{"formula": "Y5Si3/SiGe(001)", "xc": "ML-r2SCAN meta-GGA", "specific interface energy γi [J m-2]": 0.11}
{"formula": "ScCu on In2AsP(110)", "xc": "ML-r2SCAN meta-GGA", "specific interface energy γi [J m-2]": -1.35}
{"formula": "Ta2Si/ZnTe(110)", "xc": "ML-r2SCAN meta-GGA", "specific interface energy γi [J m-2]": 1.58}
{"formula": "PdCu/AlGaAs2(001)", "xc": "ML-r2SCAN meta-GGA", "specific interface energy γi [J m-2]": 0.12}
{"formula": "ZrIr2 on AlGaAs2(001)", "xc": "ML-r2SCAN meta-GGA", "specific interface energy γi [J m-2]": 0.78}
{"formula": "ZrC on InGaP2(110)", "xc": "ML-r2SCAN meta-GGA", "specific interface energy γi [J m-2]": 0.24}
{"formula": "NbGe2 on O-terminated diamond(001)", "xc": "ML-r2SCAN meta-GGA", "specific interface energy γi [J m-2]": -1.77}
{"formula": "NiGe/InP(001)", "xc": "ML-r2SCAN meta-GGA", "specific interface energy γi [J m-2]": 0.98}
{"formula": "NiP/GaN(000-1)", "xc": "ML-r2SCAN meta-GGA", "specific interface energy γi [J m-2]": 1.48}
{"formula": "Nb3Pb/Ga2AsSb(110)", "xc": "ML-r2SCAN meta-GGA", "specific interface energy γi [J m-2]": 0.45}
{"formula": "Sc5Si3 on BeTe(001)", "xc": "ML-r2SCAN meta-GGA", "specific interface energy γi [J m-2]": 0.06}
{"formula": "ScB12/InP(001)", "xc": "ML-r2SCAN meta-GGA", "specific interface energy γi [J m-2]": 1.36}
{"formula": "YIr/H-terminated diamond(110)", "xc": "ML-r2SCAN meta-GGA", "specific interface energy γi [J m-2]": 0.29}
{"formula": "Ti5Si3/CdTe(110)", "xc": "ML-r2SCAN meta-GGA", "specific interface energy γi [J m-2]": 0.94}
{"formula": "Nb3Ga2/3C-SiC(001)", "xc": "ML-r2SCAN meta-GGA", "specific interface energy γi [J m-2]": 2.24}
{"formula": "PdH/InAlAs2(001)", "xc": "ML-r2SCAN meta-GGA", "specific interface energy γi [J m-2]": -0.06}